# Values estimated by a neural network for possibly hypothetical materials (not first-principles results)

| crystal | functional | remark | predicted Tauc gap [eV] |
|---|---|---|---|
| glassy Ge0.65Zn0.25Al0.1O1.7 | ML-r2SCAN with HSE06's shift | a learned potential made the glass; this method failed a lab check | 3.85 |
| amorphous Zn31Si30Pb22Fe17 oxide | ML-r2SCAN with HSE06's shift | a learned potential made the glass; this method failed a lab check | 3.82 |
| glassy Zr0.59La0.29Nb0.12O1.91 | ML-r2SCAN with HSE06's shift | a learned potential made the glass; this method failed a lab check | 4.71 |
| glassy Zn0.5Ge0.27W0.17Si0.06O1.67 | ML-r2SCAN with HSE06's shift | a learned potential made the glass; this method failed a lab check | 4.13 |
| glassy silicon lanthanum boron oxynitride (La/(Si+La+B) = 0.11, B/(Si+La+B) = 0.09, N/(N+O) = 0.65) | ML-r2SCAN with HSE06's shift | a learned potential made the glass; this method failed a lab check | 4.66 |
| glassy S0.68Si0.16Ge0.16 | ML-r2SCAN with HSE06's shift | a learned potential made the glass; this method failed a lab check | 2.53 |
| glassy Si0.56Nb0.25Al0.19O2.03 | ML-r2SCAN with HSE06's shift | a learned potential made the glass; this method failed a lab check | 4.67 |
| glassy As0.56Ba0.38In0.06 | ML-r2SCAN with HSE06's shift | a learned potential made the glass; this method failed a lab check | 1.62 |